Estimates, from a fitted model

Columns: ML-estimated formation enthalpy [eV/atom]; ML-estimated thermal conductivity [W/(cm K)]
F3 N1, -0.56 0.0202
Nb3 S4, -1.2 0.0327
Cl1 F2 K1 O2 (Cmcm), -1.1 0.0090
Cd2 Hf1 Si2, -0.27 0.191
Cs2NaLaF6, -3.6 0.0096
Tm0.4Y1.6O3, -3.9 0.075
Ag1 F4 Ho1 (P-6), -3.3 0.0137
K2 S10 W3, -0.74 0.0198
H5 Ta1, 0.09 0.187
Ga2 H8 Zn1, 0.05 0.0323
CuAs2, -0.07 0.127
Rb3 Se2 Tl1, -1.0 0.0074
Cl3 Tl1, -0.8 0.0077
Fe3Os, 0.07 0.382
Au5 F21 Yb2, -2.0 0.0127
Cl18 Cs8 Cu3 Hg2, -1.6 0.0054
Cs2 O5, -0.8 0.0082
K3 Pd1, 0.00 0.388
Ag1 F13 Li3 Tm3, -3.7 0.0153
C3 Na3 Nd1 O9, -2.2 0.0148
NaCeTl2Cl6, -2.0 0.0052
Cl1 Te1 Tm1, -2.0 0.0217
F2 Ge2 O1 (P42/nmc), -1.9 0.0148
SrCo2Si, -0.34 0.153
F8 I1 N1 (Pcca), -1.1 0.0084
Fe3 Os2, 0.06 0.440
As1 Cd1 F1 Sr1, -2.0 0.0203
Au1 O6 Pr3, -2.9 0.0226
O11 Pr2 Ti4 (C2/c), -3.5 0.0221
RbAgSe, -0.79 0.0088
Yb3Ag3CF13, -3.0 0.0111
Fe23Si6, -0.19 0.214